Estimated by a model fitted to DFT

estimated r²SCAN+rVV10 predicts that a film of Ni₃B(011) on MgTe₂(100) (remark: this method failed a lab check: work of separation) has a work of separation W_sep of 1.9 J/m². estimated r²SCAN+rVV10 predicts that a film of AlB₂(0001) on Sm₂O₂Te(103) (remark: this method failed a lab check: work of separation) has a work of separation W_sep of 1.2 J/m². estimated r²SCAN+rVV10 gives Pm-3m ThTe(111) on Im-3m Mo(110) a work of separation W_sep of 2.8 J/m². estimated r²SCAN+rVV10 predicts that a film of CuAu₃(111) on Sr₃V₂O₈(0001) (remark: this method failed a lab check: work of separation) has a work of separation W_sep of 0.6 J/m².